# Surrogate-model predictions for materials that may not exist

Calculations on orthorhombic BiZn₂O₂(AsO₄) (space group Pnma) with ML-HSE06 yield a predicted electronic band gap of 4.24 eV.
Calculations on monoclinic Nb₂PtGa₂ (space group C2/m) with ML-r2SCAN yield a Drude plasma frequency of 3.22 eV.
Calculations on a-Ti₀.₇₅Zr₀.₂₅O₂ with ML-r²SCAN+rVV10 (remark: a learned potential made the glass) yield a formation energy of -3.40 eV atom⁻¹.
With ML-r²SCAN+rVV10 with HSE06 band edges, we obtain for a BaAg₂ (112) [Imma]/SiC (110) [F4̄3m] stack (remark: this method failed a lab check) an n-type SBH of 0.66 eV.
Calculations on Be (0001) bonded to Pt₂Si (112) with ML-r²SCAN+rVV10 (remark: this method failed a lab check) yield an ideal work of separation of 3.07 J/m^2.
With ML-r2SCAN, we obtain for monoclinic Sr₂ScSbO₆ an electron effective mass m* of 0.66 m0.
Calculations on monoclinic Bi₃SbSe₆(001) surface (space group P2₁/m) with ML-r²SCAN+rVV10 yield a surface energy σ of 0.24 J/m^2.
Calculations on tetragonal TiMn₄Ga (space group I4/mmm) with ML-r2SCAN yield a Drude plasma frequency of 2.85 eV.
Calculations on antisite Cd on the Mg sublattice in orthorhombic MgCd₂S₃ (space group Imm2) (in the growth that favours it most) with ML-r²SCAN with HSE06 band edges (remark: further charges may be stable) yield a midgap formation energy of -0.03 eV.
With ML-r2SCAN, we obtain for the (100) surface of CsZn4As3 (space group P4/mmm) a VBM depth below vacuum of 3.60 eV.
With ML-HSE06 on a learned potential's paths, we obtain for vacancy-mediated H self-diffusion in rhombohedral K₃ThH₁₅Ir₂Os (space group R3̄m) (ion charge: 2, path: the easiest) a migration barrier E_m of 0.61 eV.
Calculations on cubic HfSb₂(110) surface (space group Fd3̄m) with ML-r2SCAN yield a WF of 4.49 eV.
Calculations on cubic Hf₆Fe₇Se₁₆ (space group Fm3̄m) with ML-r2SCAN yield a modulus of elasticity in shear of 30.7 GPa.
Calculations on tetragonal Sr₃Fe₂O₅Te (space group P4/mmm) (at 300 K) with ML-r2SCAN yield a k_L (no isotope scattering) of 3.4 W m-1 K-1.
With ML-r2SCAN, we obtain for amorphous In50B36Sn14 oxide (remark: a learned potential made the glass) a static dielectric constant ε_0 of 12.0.
Calculations on NiAl (110) bonded to Li₂CO₃ (001) with ML-r²SCAN+rVV10 (remark: this method failed a lab check) yield an ideal work of separation of 0.35 J/m^2.